| Compound | Method | Remark | n-type Schottky barrier [eV] |
|---|---|---|---|
| I4/mcm W5Si3(110) on Amm2 La4O4Se3(110) | ML-r2SCAN+rVV10 with HSE06 band edges | this method failed a lab check | 0.5 |
| rhombohedral Ba3Nb2O8(01-12) with a cubic ThRh3(100) overlayer | ML-r2SCAN+rVV10 with HSE06 band edges | this method failed a lab check | 2.1 |
| cubic barium zirconate (100) with a hexagonal ThNi2(0001) overlayer | ML-r2SCAN+rVV10 with HSE06 band edges | this method failed a lab check | 1.3 |
| I41md NbAs(001) on P42/mmc PtS(101) | ML-r2SCAN+rVV10 with HSE06 band edges | this method failed a lab check | 0.8 |
| trigonal lanthanum oxide (0001) with a tetragonal zirconium monosulfide (001) overlayer | ML-r2SCAN+rVV10 with HSE06 band edges | this method failed a lab check | 1.5 |
| orthorhombic silver thioarsenate (010) with a cubic platinum(111) overlayer | ML-r2SCAN+rVV10 with HSE06 band edges | this method failed a lab check | 0.7 |
| P6/mmm YGa2(0001) on Fm-3m SrO(100) | ML-r2SCAN+rVV10 with HSE06 band edges | this method failed a lab check | 0.8 |
| cubic potassium magnesium fluoride (100) with a cubic lanthanum antimonide (100) overlayer | ML-r2SCAN+rVV10 with HSE06 band edges | this method failed a lab check | 3.2 |
| tetragonal magnesium fluoride (100) with a tetragonal niobium phosphide (103) overlayer, coincidence cell 2 | ML-r2SCAN+rVV10 with HSE06 band edges | this method failed a lab check | 3.2 |
| Pm-3m Pd3Sn(111) on R-3m GaGeTe(0001) | ML-r2SCAN+rVV10 with HSE06 band edges | this method failed a lab check | 0.3 |
| rhombohedral yttrium oxyfluoride (0001) with a tetragonal tantalum arsenide (001) overlayer, coincidence cell 2 | ML-r2SCAN+rVV10 with HSE06 band edges | this method failed a lab check | 1.9 |
| rhombohedral LiRhO2(0001) with a rhombohedral bismuth(01-12) overlayer | ML-r2SCAN+rVV10 with HSE06 band edges | this method failed a lab check | 2.1 |
| tetragonal BST50(100) [perovskite (110)] with a cubic MgPd(110) overlayer | ML-r2SCAN+rVV10 with HSE06 band edges | this method failed a lab check | 0.1 |
| silicon carbide (110) [F-43m] with a hexagonal hafnium(0001) overlayer | ML-r2SCAN+rVV10 with HSE06 band edges | this method failed a lab check | 0.4 |
| cubic sodium chloride (100) with a cubic gold(111) overlayer | ML-r2SCAN+rVV10 with HSE06 band edges | this method failed a lab check | 3.6 |
| tetragonal manganese dioxide (100) with a hexagonal vanadium aluminum carbide (0001) overlayer | ML-r2SCAN+rVV10 with HSE06 band edges | this method failed a lab check | 0.2 |